Within ML-r²SCAN+U+rVV10 and HSE06, LiCuRhF6 [C2/c] is found to have a refractive index anisotropy (Δn) of 0.053.
Within ML-hybrid DFT (HSE06), BaCa2ZnS4 [Cmcm] is found to have a refractive index anisotropy (Δn) of 0.037.
Within ML-PBEsol+U, Ra3CaMo4P2O17 [Fmmm] is found to have a refractive index anisotropy (Δn) of 0.212.
Within ML-r²SCAN and r²SCAN+rVV10, Ba2CaAgAsSe5 [P21/c] is found to have a refractive index anisotropy (Δn) of 0.195.
GaNbS4 [C2/m] was studied in ML-r²SCAN, of the electrons alone, at long wavelengths, where its refractive index anisotropy (Δn) equals 1.179.
Within ML-hybrid DFT (HSE06), Gd2Sn2O7 [Pnma] is found to have a refractive index anisotropy (Δn) of 0.013.
LaNb7O19 [P-6c2] was studied in ML-hybrid DFT (HSE06), where its refractive index anisotropy (Δn) equals 0.079.
PbU4O12 [C2/m] was studied in ML-hybrid DFT (HSE06), where its refractive index anisotropy (Δn) equals 0.056.